# A fitted model's guesses for materials that may not exist (not calculations)

* a-Si–S (24 at.% Si and 76 at.% S): ML-r2SCAN+D3 (remark: a learned potential made the glass) E_form -0.46 eV per atom
* amorphous Sb43La31Ti26 oxide: ML-r²SCAN (remark: a learned potential made the glass) E_form -2.69 eV per atom
* a-Ge–As–Te–Se (12 at.% Ge, 14 at.% As, 64 at.% Te and 10 at.% Se): ML-r2SCAN+D3 (remark: a learned potential made the glass) E_form 0.07 eV per atom
* a-Si–Sb–Te (19 at.% Si, 30 at.% Sb and 51 at.% Te): ML-r2SCAN+D3 (remark: a learned potential made the glass) E_form 0.04 eV per atom
* a-Si-Al-Sc-Mg-O-N (cation ratio Si:Al:Sc:Mg = 79:9:7:5, N/(N+O) = 0.21): ML-r²SCAN (remark: a learned potential made the glass) E_form -2.52 eV per atom
* amorphous Ti50Sb29La21 oxide: ML-r²SCAN (remark: a learned potential made the glass) E_form -2.78 eV per atom
* a-Al₀.₆₁Ta₀.₃₃Si₀.₀₆Ox: ML-r²SCAN (remark: a learned potential made the glass) E_form -3.04 eV per atom
* amorphous Se56Ti27Ta17 oxide: ML-r²SCAN (remark: a learned potential made the glass) E_form -2.08 eV per atom
* a-Mg₀.₄Si₀.₃₇La₀.₂₃Ox: ML-r²SCAN (remark: a learned potential made the glass) E_form -3.16 eV per atom
* amorphous Ge51Si18Se23S8: ML-r2SCAN+D3 (remark: a learned potential made the glass) E_form -0.09 eV per atom
* amorphous Y59Al39Ti2 oxide: ML-r²SCAN (remark: a learned potential made the glass) E_form -3.47 eV per atom
* a-Ge–Si–Te–S (30 at.% Ge, 25 at.% Si, 15 at.% Te and 30 at.% S): ML-r2SCAN+D3 (remark: a learned potential made the glass) E_form -0.13 eV per atom
* a-Si-Y-Ti-O-N (cation ratio Si:Y:Ti = 48:36:16, N/(N+O) = 0.23): ML-r²SCAN (remark: a learned potential made the glass) E_form -2.81 eV per atom
* a-Al₀.₆₃Si₀.₂₈Mg₀.₀₉Ox: ML-r²SCAN (remark: a learned potential made the glass) E_form -3.04 eV per atom
* a-Si–As–Te–Se (37 at.% Si, 14 at.% As, 26 at.% Te and 23 at.% Se): ML-r2SCAN+D3 (remark: a learned potential made the glass) E_form -0.10 eV per atom
* a-Si–As–Sb–Se (6 at.% Si, 18 at.% As, 4 at.% Sb and 72 at.% Se): ML-r2SCAN+D3 (remark: a learned potential made the glass) E_form -0.07 eV per atom